CuIrRhTa (F-43m, No. 216)
functional: ML-DFT-r2SCAN
cohesive energy of the solid: 6.6 eV per atom

Sr4Hf4O11 (C222)
functional: ML-r2SCAN+U
elastic stiffness C13: 91 GPa

LuAG (LuAG), oxygen-site nitrogen (NO), under the most favorable growth conditions for the defect
functional: ML-r2SCAN with HSE06 band edges
remark: further charges may be stable
formation energy in the 0 charge state with the Fermi level at the valence band maximum: 2.5 eV

CuGe₂K (C2/m, No. 12)
functional: ML-DFT-r2SCAN
product of resistivity and mean free path: 42 ×10⁻¹⁶ Ω m²

Hf6Ta2TiMn27 (C2/c)
functional: ML-DFT-r2SCAN
hyperbolic spectral bandwidth Δ(ħω): 0.00 eV

CuSi2O6 (C2/c)
functional: ML-r2SCAN+U+rVV10
Poisson ratio: 0.23

CaTa₄O₁₁(10-12) (P6₃22)/BaTiO₃(100) (P4mm) stack
functional: ML-r2SCAN+rVV10
smallest cross-interface atomic separation: 1.8 Å

La2SF4 (R-3m)
functional: ML-DFT-r2SCAN
energy separation to the next conduction band: 0.1 eV